Machine-learning estimates, not calculations

crystal; method; remark; result
film of Fm-3m Ir(110) on P6_3/mmc Lu(10-11); ML-r2SCAN+rVV10; -; work of separation (WoS) 5.59 J/m2
Pm-3m ScPt3(100) on R-3m NaYS2(10-14); ML-r2SCAN+rVV10; this method failed a lab check: work of separation; work of separation (WoS) 1.62 J/m2
R-3m MoB2(10-14) on P3121 IrGe4(0001); ML-r2SCAN+rVV10; -; work of separation (WoS) 2.73 J/m2
film of Pm-3n V3Sn(100) on Pm-3m YbHg(110); ML-r2SCAN+rVV10; -; work of separation (WoS) 2.23 J/m2
film of P-3m1 Sb2Te(0001) on Pm-3m Na3OCl(100); ML-r2SCAN+rVV10; this method failed a lab check: work of separation; work of separation (WoS) 0.42 J/m2
Cd(0001) on BiOCl(001); ML-r2SCAN+rVV10; this method failed a lab check: a work of adhesion's change between two substrates; interfacial cleavage energy 0.36 J/m2
Sr(001) on IrO2(101); ML-r2SCAN+rVV10; this method has passed no lab check, and failed one on pairs that react; interfacial cleavage energy 2.9 J/m2
film of P-3m1 TiTe2(0001) on I4/mcm Hf2Si(101); ML-r2SCAN+rVV10; -; work of separation (WoS) 1.41 J/m2
film of Fm-3m NiSi2(110) on Fm-3m Pt(111); ML-r2SCAN+rVV10; -; work of separation (WoS) 4.06 J/m2
film of Pm-3m SrHg(110) on Pbcm TlF(001); ML-r2SCAN+rVV10; this method failed a lab check: work of separation; work of separation (WoS) 1.21 J/m2
film of Cmcm ScGe2(021) on Fm-3m Co2FeAl(100); ML-r2SCAN+rVV10; -; work of separation (WoS) 4.26 J/m2
K(110) on CeO2(110); ML-r2SCAN+rVV10; this method failed a lab check: a work of adhesion's change between two substrates; interfacial cleavage energy 0.95 J/m2
film of Pnma TiB(101) on R-3m KErTe2(0001); ML-r2SCAN+rVV10; this method failed a lab check: work of separation; work of separation (WoS) 1.04 J/m2
Pnma Mg2SiO4(100) on P6/mmm Li3N(11-20); ML-r2SCAN+rVV10; -; work of separation (WoS) 1.44 J/m2
film of Cmcm YGe(001) on P6_3/mmc Re(10-10); ML-r2SCAN+rVV10; -; work of separation (WoS) 3.05 J/m2
film of P6_322 BaAl2O4(10-10) on R-3m CdCl2(0001); ML-r2SCAN+rVV10; -; work of separation (WoS) 0.28 J/m2